Properties predicted by machine learning:

With ML-r2SCAN+rVV10 shifted to the HSE06 gap, we obtain for Rb3Bi5Cu2S10 in Pnnm, no. 58 an onset of direct absorption at 1 per μm of 2.0 eV.
With ML-HSE, we obtain for Ba5Te4Se in P3m1, no. 156 a predicted least direct gap with spin-orbit coupling of 2.4 eV.
With ML-r²SCAN, we obtain for Nb2Mn4Sb3Cr3 in C2/c, no. 15 a spin polarisation of current of 3 %.
Calculations on Si3NiTe15Se19 in Imma, no. 74 with ML-r2SCAN+rVV10 yield an interband ε2 (3 eV) of 13.
Calculations on BeV2O2F8 in P-1, no. 2 with ML-r2SCAN and r2SCAN+rVV10 yield a refractive index of 1.55.
With ML-r²SCAN, we obtain for Ca4MgNbZn in Fmm2 a mean interband ε2 from 800 to 2500 nm of 39.
With ML-r2SCAN+U and HSE06, we obtain for NiFeH4 in Cmmm, no. 65 an ionic permittivity of 5.
With ML-r2SCAN+rVV10, we obtain for Y4BiSe3 in R-3m a net moment of 0.00 μB per atom.